Surrogate-model predictions

Formula	Functional	Remark	Work of separation [J/m2]
film of wurtz-stannite Cu$_2$MgSiS$_4$(010) on orthorhombic Cd$_2$GeAs$_4$(100)	estimated r2SCAN+rVV10	-	0.61
film of trigonal SiTe$_2$(01$\bar{1}$1) on hexagonal CuS(0001)	estimated r2SCAN+rVV10	-	0.87
P21/m Ir4Si5(001) on Cmcm CaSO4(001)	estimated r2SCAN+rVV10	this method failed a lab check: work of separation	0.64
film of tetragonal BaNb$_4$O$_6$(001) on antiperovskite Ti$_3$AlN(111)	estimated r2SCAN+rVV10	-	2.43
film of trigonal Se(10$\bar{1}$0) on rhombohedral RbLaSe$_2$(0001)	estimated r2SCAN+rVV10	-	0.27
P63/mmc CuS(0001) on P63/mmc Be(10-10)	estimated r2SCAN+rVV10	-	2.04
film of hexagonal WC(10$\bar{1}$0) on cubic InSb(110)	estimated r2SCAN+rVV10	this method failed a lab check: work of separation	1.28
film of monoclinic NiPS$_3$(001) on monoclinic ScAl$_3$N$_4$(010) [wurtzite (11-20)]	estimated r2SCAN+rVV10	-	0.51